Surrogate-model predictions (not simulated directly)

1. Cu2CoSiS4 [Pmn2_1], T = 300 K: ML-r2SCAN isotopically pure lattice thermal conductivity 7.7 W/(m K)
2. Mg2ZnCrN4 [I-42m]: ML-r2SCAN mean lattice thermal conductivity with one isotope of each element at 300 K by the Boltzmann equation in r2SCAN 29.2 W/(m K)
3. Ba4CdP2S2 [I-42d]: ML-r2SCAN mean lattice thermal conductivity with one isotope of each element at 300 K by the Boltzmann equation in r2SCAN 1.57 W/(m K)
4. Mg2P2O6 [C2/m], T = 300 K: ML-r2SCAN+rVV10 isotopically pure lattice thermal conductivity 16.6 W/(m K)
5. Cu2ZnSiTe4 [Pmn21], at 300 K: ML-r2SCAN+rVV10 isotopically pure lattice thermal conductivity 7.8 W/(m K)
6. Gd8Nb7O28(PO4) [P2_13]: ML-r2SCAN mean lattice thermal conductivity with one isotope of each element at 300 K by the Boltzmann equation in r2SCAN 1.52 W/(m K)
7. ZnH2Te2O8 [P-1], T = 300 K: ML-r2SCAN isotopically pure lattice thermal conductivity 4.2 W/(m K)
8. Sc2Zn11Te3I2O30 [P1], T = 300 K: ML-r2SCAN isotopically pure lattice thermal conductivity 2.34 W/(m K)
9. Ag2ZnSiSe4 [Pc]: ML-r2SCAN+rVV10 mean lattice thermal conductivity with one isotope of each element at 300 K by the Boltzmann equation in r2SCAN 0.46 W/(m K)
10. MgHg2BeTe4 [Fddd]: ML-r2SCAN mean lattice thermal conductivity with one isotope of each element at 300 K by the Boltzmann equation in r2SCAN 0.71 W/(m K)
11. SiB5C [Imm2], T = 300 K: ML-r2SCAN isotopically pure lattice thermal conductivity 104 W/(m K)
12. Cs2PdSb2 [Cmcm], T = 300 K: ML-r2SCAN+rVV10 isotopically pure lattice thermal conductivity 0.39 W/(m K)
13. Gd6IrO12 [R-3], T = 300 K: ML-r2SCAN isotopically pure lattice thermal conductivity 4.8 W/(m K)
14. CaMo2Si4O12 [C2], at 300 K: ML-r2SCAN+U isotopically pure lattice thermal conductivity 5.0 W/(m K)
15. C12H7CuN6O2 [P2_1], T = 300 K: ML-r2SCAN isotopically pure lattice thermal conductivity 1.20 W/(m K)
16. Na4BeGaSi4O12Cl [I-4], T = 300 K: ML-r2SCAN isotopically pure lattice thermal conductivity 3.3 W/(m K)
17. Ba6In2Te5S4 [C2/m]: ML-r2SCAN mean lattice thermal conductivity with one isotope of each element at 300 K by the Boltzmann equation in r2SCAN 0.77 W/(m K)
18. yttrium titanium tantalum oxide (YTiTaO6) [P2/m], T = 300 K: ML-r2SCAN isotopically pure lattice thermal conductivity 5.1 W/(m K)
19. Zn2GeAs2Se [P1], temperature: 300: ML-r2SCAN mean lattice thermal conductivity with one isotope of each element at 300 K by the Boltzmann equation in r2SCAN 13.2 W/(m K)
20. PtSnS4 [C2/m], T = 300 K: ML-r2SCAN+rVV10 isotopically pure lattice thermal conductivity 27.6 W/(m K)
21. Ge3ZrO8 [P1]: ML-r2SCAN mean lattice thermal conductivity with one isotope of each element at 300 K by the Boltzmann equation in r2SCAN 5.6 W/(m K)
22. ordered Ga0.2Al0.8Sb [R3m], temperature: 300: ML-r2SCAN+rVV10 mean lattice thermal conductivity with one isotope of each element at 300 K by the Boltzmann equation in r2SCAN 41 W/(m K)
23. MnNbF4 [P2_1/c], T = 300 K: ML-r2SCAN+U isotopically pure lattice thermal conductivity 3.9 W/(m K)
24. NaMgInSe3 [Cm]: ML-r2SCAN mean lattice thermal conductivity with one isotope of each element at 300 K by the Boltzmann equation in r2SCAN 2.71 W/(m K)
25. CaAl2Ge2O8 [P-3c1]: ML-r2SCAN mean lattice thermal conductivity with one isotope of each element at 300 K by the Boltzmann equation in r2SCAN 8.9 W/(m K)
26. Zn4Ge3Se10 [P1], T = 300 K: ML-r2SCAN isotopically pure lattice thermal conductivity 4.0 W/(m K)
27. CsKSnS3 [C2/m], T = 300 K: ML-r2SCAN isotopically pure lattice thermal conductivity 0.50 W/(m K)
28. Zn4HgBi4Te5S6 [P2/c]: ML-r2SCAN mean lattice thermal conductivity with one isotope of each element at 300 K by the Boltzmann equation in r2SCAN 0.78 W/(m K)
29. Mg2MnSc2S6 [C2/m], T = 300 K: ML-r2SCAN isotopically pure lattice thermal conductivity 2.92 W/(m K)
30. CaCd2NiO4 [Cmmm], at 300 K: ML-r2SCAN isotopically pure lattice thermal conductivity 8.8 W/(m K)
31. cadmium(II) sulfate (CdSO4) [P6_3mc]: ML-r2SCAN+rVV10 mean lattice thermal conductivity with one isotope of each element at 300 K by the Boltzmann equation in r2SCAN 1.33 W/(m K)
32. CrVO4 [I41md], at 300 K: ML-r2SCAN+U isotopically pure lattice thermal conductivity 8.6 W/(m K)